Calculated results with some random noise added

approximate HSE06 predicts that Si in place of one In atom next to the In vacancy in CuAu-I ordered InGaAs2 (space group P-4m2) (an ordered alloy) has an energy of the 0/-1 transition below the conduction band bottom of 0.29 eV.

approximate r2SCAN gives In atom at an interstitial site in the +3 charge state in Y2O3 (bixbyite) a hopping barrier for long-range diffusion (in all three dimensions) of 1.13 eV.

approximate r2SCAN predicts that the 0 state of Sn interstitial in AlN (wurtzite) (remark: r2SCAN's barrier changed by +0.33 eV from the smaller supercell to the larger, so it may not be converged in the cell's size) has an energy barrier for diffusion (excluding formation) (within the (0 0 1) plane) of 1.21 eV.

approximate HSE06 predicts that Ca substituting for Ga paired with a single C atom replacing O at nearest-neighbour distance in β-Ga2O3 has a transition level below conduction band (0/-2) of 0.38 eV.

approximate HSE06 gives one Ti atom in place of a host Mg atom in the first coordination shell of the F_O substitutional defect in MgO (space group Fm-3m) a thermodynamic charge transition level (+3/+2) from the valence band of 2.97 eV.

approximate HSE06 predicts that a complex of an arsenic atom occupying a silicon site and a nickel atom at an interstitial site in diamond cubic Si (space group Fd-3m) (remark: As_Si–Ni_i(0) is lower with its parts further apart) has a charge-neutral pair binding energy of -0.2 eV.

approximate HSE06 gives an empty Zn lattice site with one Cl atom in place of a host O atom as its nearest neighbour in zincite (ZnO) a ε(+1/0) referenced to the valence band edge of 0.48 eV.

approximate HSE06 predicts that the Na_Cu-Zn_Cu pair in cuprite Cu2O has an association energy for Na_Cu(0) + Zn_Cu(0) → Na_Cu–Zn_Cu(0) of 0.25 eV.

approximate r2SCAN gives diffusing Co interstitials carrying total charge +1 in ZnS (zinc-blende, unpaired electrons: 2) a migration barrier (in all three dimensions) of 1.19 eV.

approximate HSE06 gives the first-neighbour pair formed by Ca occupying one Zr site and F occupying one O site in baddeleyite (ZrO2) a complex binding energy with E_F at mid-gap of 0.74 eV.

approximate HSE06 gives a complex of magnesium in place of one indium atom and phosphorus substituting for indium in cubic InP (space group F-43m) a neutral complex dissociation energy of 1.56 eV.

approximate HSE06 predicts that Y on the Hf sublattice next to Ga on the Hf sublattice in Hf0.5Zr0.5O2 in hafnia's polar orthorhombic form, with Hf and Zr in alternate (001) planes has a complex binding energy for total charge -2 of 0.06 eV.

approximate HSE06 gives one Cl atom in place of a host S atom and substitutional Re on the Mo site side by side in 2H-MoS2 (space group P63/mmc) (remark: at or just beyond a band edge in HSE06) a location of ε(0/-1) above the valence band edge of 1.46 eV.

approximate HSE06 predicts that Ga substituting for Al in the first coordination shell of the V_Al defect in α-Al2O3 (remark: Ga_Al–v_Al can rearrange into a lower defect; v_Al can rearrange into a lower defect) has a binding energy (positive if they attract) (Ga_Al(0) + v_Al(0) → Ga_Al–v_Al(0)) of 0.04 eV.

approximate HSE06 predicts that Ge substituting for Si paired with a vacancy on the Si site in α-quartz SiO2 (remark: Ge_Si–v_Si(-1) may not be converged; Ge_Si–v_Si(-2) can rearrange into a lower defect; Ge_Si–v_Si(-2) may not be converged; Ge_Si–v_Si can rearrange into a lower defect) has a ε(-1/-2) − E_V of 4.89 eV.

approximate HSE06 gives the first-neighbour pair formed by Zr occupying one In site and the In monovacancy in bixbyite In2O3 (remark: the host may rearrange around Zr_In–v_In(+1)) a pair binding energy at total charge +1 of 0.6 eV.